README: all listed values are machine-learned estimates of what the stated method would give and should not be cited as calculations or measurements. Some random noise has been added.

We report the estimated HSE06 pairing energy (isolated neutral defects minus neutral pair, positive if bound) for interstitial S immediately neighbouring one Ti atom in an interstitial position in In2O3 (Ia-3) as about 3.7 eV.
Estimated r2SCAN | the Au(111)/KCl(001) (rock salt structure) interface after the addition of 13.7 atoms/nm² of B (remark: not checked against measurements) | relaxed separation work | 0.16 J/m2
If you need the dopant segregation energy for the Ni/Si(001) interface with the Se_Si substitutional defect (remark: an idealized interface), estimated r2SCAN gives -1.8 eV.
Estimated binding energy (cost of moving the two defects far apart, all species neutral) for the nearest-neighbour pair of Pt occupying one Si site and C occupying one Si site in SiGe (estimated HSE06): 0.3 eV.
The estimated HSE06 number for the pair binding strength (energy by which the neutral pair lies below its separate neutral constituents) of a complex of an extra Fe atom between lattice sites and a single Mn atom replacing La at nearest-neighbour separation in rhombohedral LaAlO3 is 3.18 eV.
Within the estimated r2SCAN approximation, the interfacial work of separation (both surfaces relaxed, impurity retained by the one that binds it more strongly) for CoAl(110) on Mo-ended A15-type Mo3Si(001) with 0.58 ML of N where the two meet (remark: not checked against measurements) takes the value 2.3 J/m².
Based on estimated HSE06, the pair binding energy for Re substituting for Zn and an interstitial B atom in adjacent positions in the zinc-blende ZnTe lattice (remark: all defects neutral) is estimated at about 2.9 eV.
For a system consisting of a layer of Cr(110) on a substrate of MgO(001) (rock salt structure) with 8.8e14 atoms/cm² of Zr sandwiched between them (remark: this method failed a lab check: a work of adhesion's change between two substrates), the estimated r2SCAN+rVV10 work of adhesion (energy per area to part the interface into relaxed surfaces, leaving the impurity where the energy is lower) is 0.82 J/m2.
If estimated r2SCAN+rVV10 is used for the Ag(111)/calcium hexaboride-type YB6(111) junction incorporating P impurities at 1.2e15 cm⁻² (remark: this method has passed no lab check, and failed one on pairs that react), the resulting relaxed adhesion energy (work per area to split the interface, minimized over which surface keeps the impurity) is 0.8 J/m².
